Estimated by a model fitted to DFT

ML-HSE06 gives C on Ti's site next to Nb on Ti's site in rutile TiO2 (P42/mnm) (remark: shallow levels aren't counted) an ε(+/2+) − Ev of 0.43 eV.
estimated HSE06 gives a Sr–N defect pair (Sr_Zr–N_i) in monoclinic zirconia (P21/c) (remark: shallow levels aren't counted) an ε(0/+) − Ev of 1.39 eV.
ML-HSE06 predicts that interstitial Be next to interstitial Cl in theta-Al2O3 (C2/m) (remark: shallow levels aren't counted) has an ε(-/+) − Ev of 5.59 eV.
ML-predicted HSE06 gives an Ag–O defect pair (Ag_Hf–O_i) in ferroelectric orthorhombic hafnium oxide (remark: shallow levels aren't counted) an ε(+/2+) − Ev of 0.53 eV.
estimated HSE06 gives Cd on Ga's site next to Mg on Ga's site in beta-Ga2O3 (C2/m) (remark: shallow levels aren't counted) an ε(0/+) − Ev of 0.56 eV.
ML-predicted HSE06 predicts that Ga on Zr's site next to interstitial Mn in HfZrO4 (Pc) (an ordered alloy) (remark: shallow levels aren't counted) has an ε(2-/-) − Ev of 4.7 eV.
ML-predicted HSE06 gives a Ba–Hf defect pair (BaGe–HfGe) in α-quartz germanium dioxide (remark: shallow levels aren't counted) an ε(2-/-) − Ev of 3.01 eV.